Estimated by a model fitted to DFT

Task: estimate the estimated HSE06 result for the Siᵢ–Ag_{Si} complex in elemental silicon (Si) (remark: shallow levels aren't counted).
Answer: Ec − ε(0/−) 0.1 eV

Task: estimate the estimated HSE06 result for the Cᵢ–Ca_{Sn} complex in rutile tin(IV) oxide (remark: shallow levels aren't counted).
Answer: Ec − ε(2+/0) 0.19 eV